{"compound": "cubic ScLaC", "space_group": "F-43m", "method": "ML-DFT-r2SCAN", "bulk modulus [GPa]": 69}
{"compound": "rhombohedral V3Pd4(3-2-12) slab", "space_group": "R-3", "method": "ML-DFT-r2SCAN", "work function [eV]": 4.43}
{"compound": "triclinic Y2V3O8(110) slab", "space_group": "P-1", "system": "from the bulk band edges", "method": "ML-DFT-HSE06", "ionization energy [eV]": 4.72}
{"compound": "In0.125Ga0.875Sb–GaAs0.625Sb0.375 heterointerface on GaSb(001)", "method": "ML-HSE06+SOC", "remark": "this method failed a lab check", "hole barrier from the first layer into the second [eV]": 0.13}
{"compound": "orthorhombic Na2TeO4 (disodium tellurate)", "space_group": "Pbcn", "method": "ML-DFT-HSE06", "estimated band gap [eV]": 3.93}
{"compound": "amorphous Sn29W27Hf25In19 oxide", "method": "ML-DFT-r2SCAN", "remark": "a learned potential made the glass", "static dielectric constant": 14.5}
{"compound": "amorphous Ta0.61Hf0.28Si0.11O2.305", "method": "ML-DFT-r2SCAN", "remark": "a learned potential made the glass", "static dielectric constant": 15.6}
{"compound": "rhombohedral CsMnCl3 (cesium manganese trichloride)", "space_group": "R3m", "method": "ML-r2SCAN+rVV10", "remark": "without LO-TO splitting", "top optical phonon [cm-1]": 260}
{"compound": "triclinic PbAl2O4 (lead aluminate)", "space_group": "P1", "method": "ML-r2SCAN+U", "remark": "without LO-TO splitting", "top optical phonon [cm-1]": 897}
{"compound": "rhombohedral Fe3GaP", "space_group": "R-3m", "system": "point defect V_P⁰, P-rich limit", "method": "ML-DFT-r2SCAN", "defect formation energy [eV]": 2.45}
{"compound": "Pm-3m TmTl(100) on Cmcm SnSe(010)", "method": "ML-r2SCAN+rVV10 with HSE06 band edges", "remark": "this method failed a lab check; 4f levels left out", "electron barrier [eV]": -0.12}
{"compound": "tetragonal AuPt5P", "space_group": "P4/mmm", "method": "ML-r2SCAN, quasi-harmonic to first order", "mean linear thermal expansion at 300 K by r2SCAN [10⁻⁶/K]": 10.1}
{"compound": "Fm-3m BaTe(100)/F-43m CdTe(111)B heterostructure", "method": "ML-r2SCAN+rVV10 with HSE06 band edges", "valence offset (film less substrate) [eV]": -0.27}
{"compound": "rhombohedral BaAl2Sb2O7", "space_group": "R32", "method": "ML-DFT-r2SCAN", "electronic permittivity by r2SCAN": 3.21}
{"compound": "TaBW2O8", "space_group": "F-43m", "method": "ML-r2SCAN+U", "shear modulus [GPa]": 140}
{"compound": "a-SiO2/a-HfO2 (oxide layer: 75% B + 25% Tl)", "method": "ML-DFT-r2SCAN", "remark": "a learned potential made the glass; this method failed a lab check; the HfO2 is largely crystalline", "threshold shift [V]": -0.649}
{"compound": "AgRhS2", "space_group": "R-3m", "system": "(01-12) surface, from the bulk band edges", "method": "ML-DFT-r2SCAN", "ionization energy [eV]": 5.66}
{"compound": "Sr4SbAsO", "space_group": "I4mm", "system": "La on Sr's site", "method": "ML-r2SCAN+rVV10 with HSE06 band edges", "remark": "further charges may be stable", "transition level above valence band (+1/0) [eV]": 1.73}
{"compound": "SrCaCoF6", "space_group": "C2/c", "method": "ML-r2SCAN+U", "shear modulus [GPa]": 24.3}
{"compound": "trigonal Rb2Li2Ga", "space_group": "P-3m1", "method": "ML-rev-vdW-DF2", "estimated band gap [eV]": 0.00}
{"compound": "hexagonal K5Hg3F12(10-10) slab", "space_group": "P-62m", "method": "ML-DFT-r2SCAN", "work function [eV]": 5.62}
{"compound": "Sb(01-12)/1L-WSSe (S side down)", "method": "ML-r2SCAN+rVV10 with HSE06 band edges", "remark": "this method failed a lab check", "electron barrier [eV]": 0.38}
{"compound": "rhombohedral CaAl2GeO6", "space_group": "R-3", "system": "point defect V_Ca", "method": "ML-r2SCAN with HSE06 band edges", "remark": "further charges may be stable", "transition level above valence band (+1/0) [eV]": 1.04}
{"compound": "orthorhombic K2AgAlSb2", "space_group": "Ibam", "system": "at T = 300 K", "method": "ML-DFT-r2SCAN", "isotopically pure lattice thermal conductivity [W/(m K)]": 1.04}